Estimates for ideal, clean interfaces

film of CoAl (110) on TiAl-terminated Ti3AlC (001) | ML-r2SCAN+rVV10 (remark: this method has passed no lab check, and failed one on pairs that react) | work of separation W_sep 3.5 J/m^2
P63/mmc Be(0001) on P-3m1 TiSe2(0001) | ML-r2SCAN+rVV10 | work of separation W_sep 0.4 J/m^2
Fd-3m TiW(111) [bcc (111)] on Pm-3m TbMg(110) | ML-r2SCAN+rVV10 | work of separation W_sep 3 J/m^2
Cmcm TaB(111) on C2/m Al2O3(100) | ML-r2SCAN+rVV10 (remark: this method failed a lab check: work of separation) | work of separation W_sep 1.2 J/m^2
film of Os (0001) on MoSi2 (110) | ML-r2SCAN+rVV10 (remark: this method has passed no lab check, and failed one on pairs that react) | work of separation W_sep 4.8 J/m^2
Ga2O3 (10-11) [R-3c] covered by MgCN2 (01-12) [R-3m] | ML-r2SCAN+rVV10 | work of separation W_sep 0.9 J/m^2
Fd-3m ZrW2(111) on Pm-3m ZrRu(111) | ML-r2SCAN+rVV10 | work of separation W_sep 4.6 J/m^2
SrCaSn (100) [Pnma] covered by SrAg5 (11-21) [P6/mmm] | ML-r2SCAN+rVV10 (remark: this method failed a lab check: work of separation) | work of separation W_sep 1.2 J/m^2
Im-3m Ta(100) on Fd-3m Lu2Ti2O7(100) | ML-r2SCAN+rVV10 (remark: this method failed a lab check: work of separation) | work of separation W_sep 1.8 J/m^2
CuPd(110) on Sn-ended SrSnO3(010) (orthorhombic perovskite structure) | ML-r2SCAN+rVV10 (remark: this method failed a lab check: a work of adhesion's change between two substrates) | work of separation W_sep 1.8 J/m^2
WSe2 (0001) [P63/mmc] covered by Ra (110) [Im-3m] | ML-r2SCAN+rVV10 (remark: this method failed a lab check: work of separation) | work of separation W_sep 0.7 J/m^2
LaTaO4 (100) [P21/c] covered by Cr3Si (110) [Pm-3n] | ML-r2SCAN+rVV10 (remark: this method failed a lab check: work of separation) | work of separation W_sep 1.9 J/m^2